## Y6Cu2OS3 in Fdd2
ML-DFT-r2SCAN results
hyperbolic spectral bandwidth Δ(ħω): 0.00 eV

## RhNiAl<sub>5</sub> in P4/mmm, No. 123
ML-DFT-r2SCAN results
hyperbolic spectral bandwidth Δ(ħω): 0.00 eV

## Sr<sub>2</sub>ScSi<sub>6</sub> in P6/mmm, No. 191
ML-DFT-r2SCAN results
hyperbolic spectral bandwidth Δ(ħω): 0.00 eV

## Ba<sub>2</sub>YPt<sub>4</sub>Sn<sub>3</sub> in P-4m2, No. 115
ML-DFT-r2SCAN results
hyperbolic spectral bandwidth Δ(ħω): 0.00 eV

## GaPd<sub>2</sub>F<sub>2</sub> in I4/mmm, No. 139
ML-DFT-r2SCAN results
hyperbolic spectral bandwidth Δ(ħω): 1.07 eV

## La2Ir3AuAs4 in P-4m2
ML-DFT-r2SCAN results
hyperbolic spectral bandwidth Δ(ħω): 0.00 eV

## Y2Pd5As2 in P4/mmm
ML-DFT-r2SCAN results
hyperbolic spectral bandwidth Δ(ħω): 0.00 eV

## Y<sub>2</sub>CrPbC in P4/mmm, No. 123
ML-DFT-r2SCAN results
hyperbolic spectral bandwidth Δ(ħω): 0.00 eV

## As<sub>3</sub>Mo<sub>2</sub>Au in Cmmm, No. 65
ML-DFT-r2SCAN results
hyperbolic spectral bandwidth Δ(ħω): 0.00 eV

## Ca<sub>7</sub>Zn<sub>2</sub>Ag<sub>5</sub>Rh<sub>2</sub> in Cmmm, No. 65
ML-DFT-r2SCAN results
hyperbolic spectral bandwidth Δ(ħω): 0.00 eV

## Sr3Ga9Ba2 in Cm
ML-DFT-r2SCAN results
hyperbolic spectral bandwidth Δ(ħω): 0.00 eV

## Sc<sub>2</sub>AsSe in P6<sub>3</sub>/mmc, No. 194
ML-DFT-r2SCAN results
hyperbolic spectral bandwidth Δ(ħω): 0.37 eV

## La<sub>2</sub>In<sub>3</sub>Ge<sub>3</sub> in Pmmm, No. 47
ML-DFT-r2SCAN results
hyperbolic spectral bandwidth Δ(ħω): 0.00 eV

## Ba2EuTe2 in P4/mbm
ML-r²SCAN+rVV10 results
hyperbolic spectral bandwidth Δ(ħω): 0.00 eV

## Ba<sub>4</sub>SrLa<sub>8</sub> in R-3m, No. 166
ML-DFT-r2SCAN results
hyperbolic spectral bandwidth Δ(ħω): 0.00 eV

## Ir<sub>2</sub>Zn in Pnma, No. 62
ML-DFT-r2SCAN results
hyperbolic spectral bandwidth Δ(ħω): 0.00 eV

## BaPd<sub>2</sub>Rh in Pmmn, No. 59
ML-DFT-r2SCAN results
hyperbolic spectral bandwidth Δ(ħω): 0.00 eV

## Hf<sub>4</sub>B<sub>7</sub> in P2<sub>1</sub>/c, No. 14
ML-DFT-r2SCAN results
hyperbolic spectral bandwidth Δ(ħω): 0.00 eV

## Li13Bi5 in P-3m1
ML-DFT-r2SCAN results
hyperbolic spectral bandwidth Δ(ħω): 0.09 eV

## NbRu14Sb in P4/mmm
ML-DFT-r2SCAN results
hyperbolic spectral bandwidth Δ(ħω): 0.00 eV

## NbGaSnPt<sub>2</sub> in P3, No. 143
ML-DFT-r2SCAN results
hyperbolic spectral bandwidth Δ(ħω): 0.00 eV

## BaSrMg<sub>2</sub>Sc<sub>4</sub> in Pm, No. 6
ML-DFT-r2SCAN results
hyperbolic spectral bandwidth Δ(ħω): 0.00 eV

## Zr<sub>4</sub>PdP in P4/mcc, No. 124
ML-DFT-r2SCAN results
hyperbolic spectral bandwidth Δ(ħω): 0.00 eV

## MgHf<sub>2</sub>ZrIr<sub>4</sub> in R-3m, No. 166
ML-DFT-r2SCAN results
hyperbolic spectral bandwidth Δ(ħω): 0.00 eV